Calculated results with some random noise added

Formula & Space group & System & Functional & Remark & Result \\
\hline
GaN & P63mc & W migration by the interstitial mechanism, wurtzite, charge +3, unpaired electrons: 1 & approximate r²SCAN & - & migration barrier (within the (0 0 1) plane) 1.1 eV \\
zinc-blende GaP & - & interstitial hafnium diffusion, q = 0, unpaired electrons: 2 & approximate r²SCAN & - & migration barrier (in all three dimensions) 1.4 eV \\
HfO2 & Pca21 & Ti migration by the interstitial mechanism, polar orthorhombic, charge +2, unpaired electrons: 2 & approximate HSE06 & r2SCAN's barrier changed by +0.40 eV from the smaller supercell to the larger, so it may not be converged in the cell's size; If the spin changes on the way, to 0 unpaired electrons, the barrier in r2SCAN could be as low as 2.57 eV & migration barrier (along [0 0 1]) 2.83 eV \\
4H-SiC & - & interstitial helium diffusion, q = 0 & approximate HSE06 & - & migration barrier (within the (0 0 1) plane) 1.62 eV \\
corundum Al2O3 & - & interstitial nitrogen diffusion, q = -3 & approximate r²SCAN & - & migration barrier (in all three dimensions) 2.15 eV \\
InGaZnO4 & P2/m & Fe migration by the interstitial mechanism, ordered crystalline, charge +2, unpaired electrons: 4 & approximate r²SCAN & - & migration barrier (along [0 1 0]) 0.28 eV \\
rhombohedral LaAlO3 & - & interstitial chlorine diffusion, q = +1 & approximate r²SCAN & - & migration barrier (in all three dimensions) 2.08 eV \\
GeO2 & P42/mnm & Sr migration by the vacancy mechanism, rutile, on Ge's site, paired with a vacancy of Ge, charge -6 & approximate HSE06 & The guest and the vacancy have formal charges of one sign, so they may repel, and be kept together only by the definition & migration barrier (along [1 1 0]) 2.09 eV \\
ZnSe & F-43m & Ag migration by the interstitial mechanism, zinc-blende, charge +1 & approximate HSE06 & - & migration barrier (in all three dimensions) 0.04 eV \\
zinc-blende GaSb & - & interstitial platinum diffusion, q = 0 & approximate r²SCAN & - & migration barrier (in all three dimensions) 0.58 eV \\
SiGe & F-43m & Sb migration by the interstitial mechanism, ordered zinc-blende, charge +1 & approximate HSE06 & In r2SCAN a form with the displaced host atom further from the guest, or the host further rearranged, lies up to 0.2 eV below the lowest compact form; In r2SCAN the search met a form with two or more host atoms on other elements' sites, 1.3 eV under the path's top & migration barrier (in all three dimensions) 1.27 eV \\
hexagonal BN & - & interstitial hydrogen diffusion, q = +1 & approximate r²SCAN & - & migration barrier (within the (0 0 1) plane) 1.1 eV \\